Estimates for ideal, clean interfaces

ML-r2SCAN+rVV10 predicts that a Fd-3m LaRh2(110)/R-3m RbLaSe2(10-14) stack (remark: this method failed a lab check: work of separation) has a work of separation of 1.2 J/m².

ML-r2SCAN+rVV10 gives Fm-3m VH2(110) on F-43m CdSe(100) (remark: this method failed a lab check: work of separation) a work of separation of 1 J/m².

ML-r2SCAN+rVV10 predicts that a Pm-3m YZn(111)/P63/mmc Na3As(0001) stack (remark: this method failed a lab check: work of separation) has a work of separation of 1.5 J/m².

ML-r2SCAN+rVV10 predicts that a P-6m2 TaN(10-10)/I4/mmm Pt2Si(101) stack has a work of separation of 1.5 J/m².

ML-r2SCAN+rVV10 predicts that an Im-3m Ir3Ge7(100)/F-43m CdSe(100) stack (remark: this method failed a lab check: work of separation) has a work of separation of 1.1 J/m².

ML-r2SCAN+rVV10 predicts that a R-3m SrCN2(01-12)/P-3m1 Ac2O3(0001) stack has a work of separation of 1 J/m².

ML-r2SCAN+rVV10 gives a Pm-3n Nb3Pt(111)/Fm-3m K2SnCl6(111) stack (remark: this method failed a lab check: work of separation) a work of separation of 1.8 J/m².

ML-r2SCAN+rVV10 predicts that a C2/c LuNbO4(110)/P42/mnm SnO2(110) stack has a work of separation of 1.2 J/m².

ML-r2SCAN+rVV10 predicts that C2/c NdNbO4(010) on Pna21 CdP2(100) has a work of separation of 0.7 J/m².

ML-r2SCAN+rVV10 predicts that a R-3m SmSI(0001)/I4/mmm Sr3Ti2O7(001) stack has a work of separation of 0.3 J/m².

ML-r2SCAN+rVV10 gives a Fm-3m Th(110)/F-43m HfPdSn(110) stack (remark: this method failed a lab check: work of separation) a work of separation of 2.7 J/m².

ML-r2SCAN+rVV10 predicts that a Pnma Co2Si(001)/Fm-3m ScAs(100) stack has a work of separation of 1.9 J/m².

ML-r2SCAN+rVV10 gives a Cmcm CaPtO3(010)/Imm2 SrSi6N8(100) stack a work of separation of 1.4 J/m².

ML-r2SCAN+rVV10 predicts that Pnma PdGe(011) on Fm-3m RbI(100) (remark: this method failed a lab check: work of separation) has a work of separation of 0.4 J/m².

ML-r2SCAN+rVV10 predicts that a P63/mmc Ru(10-11)/Fm-3m Th(110) stack has a work of separation of 4 J/m².

ML-r2SCAN+rVV10 gives a P4/mbm Mo3B2(100)/Pmn21 TaIrTe4(001) stack a work of separation of 1.8 J/m².

ML-r2SCAN+rVV10 predicts that P63/mmc Er(10-10) on Cmcm La3TaO7(100) (remark: this method failed a lab check: work of separation) has a work of separation of 1.9 J/m².

ML-r2SCAN+rVV10 gives a Fm-3m ScB12(110)/C2/c Ta6S(001) stack a work of separation of 5 J/m².

ML-r2SCAN+rVV10 gives an Im-3m W(110)/P6/mmm MgB2(10-10) stack a work of separation of 5.3 J/m².

ML-r2SCAN+rVV10 predicts that a Pm-3m TiRu(100)/R-3m Ti8C5(01-12) stack has a work of separation of 5.7 J/m².

ML-r2SCAN+rVV10 gives Pm-3m YB6(111) on R-3m Sr3V2O8(0001) (remark: this method failed a lab check: work of separation) a work of separation of 1 J/m².

ML-r2SCAN+rVV10 predicts that a P63mc InN(0001)A/R-3m BaNiF6(11-20) stack has a work of separation of 2.3 J/m².

ML-r2SCAN+rVV10 gives Pm-3m Ti3AlC(100) on C2/m Al2O3(100) (remark: this method failed a lab check: work of separation) a work of separation of 2.2 J/m².

ML-r2SCAN+rVV10 predicts that a Pnnm CrB4(001)/Pm-3m VTc(110) stack has a work of separation of 5.2 J/m².